Neural-network predictions for known or invented materials (not calculations).

## glassy As-Te (32 at.% Te, balance As)
an ML model of a learned potential results
density (d): 5.11 g cm⁻³

## glassy As-Se-S-Si (30 at.% Se, 24 at.% S and 7 at.% Si, balance As)
an ML model of a learned potential results
density (d): 3.51 g cm⁻³

## glassy Se-Ge-Te (31 at.% Ge and 8 at.% Te, balance Se)
an ML model of a learned potential results
density (d): 4.09 g cm⁻³

## glassy Si22.8Ta10.2La1O52.8N13.2
an ML model of a learned potential results
density (d): 4.12 g cm⁻³

## amorphous Mg50Al28Ta13As9 oxide
an ML model of a learned potential results
density (d): 4.10 g cm⁻³

## glassy Al-Si-Mg-Ta-O (cation ratio Al:Si:Mg:Ta = 83:9:6:2)
an ML model of a learned potential results
density (d): 3.03 g cm⁻³

## amorphous Sb36As6Ga58
an ML model of a learned potential results
density (d): 5.22 g cm⁻³

## amorphous As58Te42
an ML model of a learned potential results
density (d): 5.24 g cm⁻³

## amorphous As24Si10Se46Te20
an ML model of a learned potential results
density (d): 4.24 g cm⁻³

## glassy yttrium silicon titanium oxide (Y0.55Si0.39Ti0.06O1.725)
an ML model of a learned potential results
density (d): 4.09 g cm⁻³

## glassy Ge-Se-Ga-Si-As (21 at.% Se, 16 at.% Ga, 10 at.% Si and 4 at.% As, balance Ge)
an ML model of a learned potential results
density (d): 4.67 g cm⁻³

## glassy Si19.7Sc12.4Al6.6O48.5N12.9
an ML model of a learned potential results
density (d): 2.97 g cm⁻³

## glassy Se-Ge-As (40 at.% Ge and 15 at.% As, balance Se)
an ML model of a learned potential results
density (d): 4.58 g cm⁻³

## amorphous Si83Al17 oxynitride with 22% N
an ML model of a learned potential results
density (d): 2.51 g cm⁻³

## amorphous As43Ge7Si4S40Se6
an ML model of a learned potential results
density (d): 3.28 g cm⁻³

## glassy Se-Ge-Te-Si (23 at.% Ge, 21 at.% Te and 7 at.% Si, balance Se)
an ML model of a learned potential results
density (d): 4.21 g cm⁻³